Estimated by a model fitted to DFT

{"formula": "zinc-blende CdTe", "case": "Be on Cd's site next to interstitial Fe", "xc": "ML-estimated HSE06", "fixed-charge binding energy for Be_Cd(0) + Fe_i(0) → Be_Cd–Fe_i(0) [eV]": 0.11}
{"formula": "β-Si3N4", "case": "substitutional Re on the Si sublattice next to substitutional Zr on the Si sublattice", "xc": "estimated HSE06", "remark": "shallow levels aren't counted", "CBM-referenced depth of ε(0/-1) [eV]": 1.99}